Properties predicted by machine learning for materials that may not exist:

ML-r2SCAN+rVV10 gives amorphous Zr56Ta33Y11 oxide (remark: a learned potential made the glass) a formation energy relative to the pure elements of -3.48 eV atom⁻¹.

ML-r2SCAN+rVV10 predicts that amorphous Hf0.75Pb0.13La0.12O1.81 (remark: a learned potential made the glass) has a formation energy relative to the pure elements of -3.51 eV atom⁻¹.

ML-r2SCAN+rVV10 predicts that amorphous Cu41Si37B22 oxide (remark: a learned potential made the glass) has a formation energy relative to the pure elements of -2.31 eV atom⁻¹.

ML-r2SCAN+rVV10 gives amorphous In0.46Sn0.23Ti0.2W0.11O1.88 (remark: a learned potential made the glass) a formation energy relative to the pure elements of -2.16 eV atom⁻¹.